# Output of a DFT surrogate for materials that may not exist (not first-principles results)

DyAsO4 [I41/amd], Ge on As's site | an ML model of the study of a defect (r²SCAN+rVV10, against HSE06's band edges, with one trapped carrier's self-interaction removed) (remark: further charges may be stable) | E_form (mid-gap Fermi level, growth conditions favoring the defect) 0.33 eV